{"compound": "Ta3Ti2Si4C2", "space_group": "I4/mmm", "method": "ML-r2SCAN meta-GGA", "plasma frequency [eV]": 3.30}
{"compound": "Zn (10-10) contact to single-layer PdS2", "method": "ML-r2SCAN+rVV10 with HSE06 band edges", "remark": "this method failed a lab check", "electron barrier [eV]": 0.53}
{"compound": "a-C49Co51 (1.629 g/cm3)", "method": "ML-r2SCAN+rVV10", "remark": "a learned potential made the glass", "Young's modulus [GPa]": 112}
{"compound": "tetragonal Pd2La2O5", "space_group": "#84", "system": "O-site C (C_{O})", "method": "ML-HSE06 hybrid DFT", "remark": "further charges may be stable", "transition level above valence band (0/-1) [eV]": 1.92}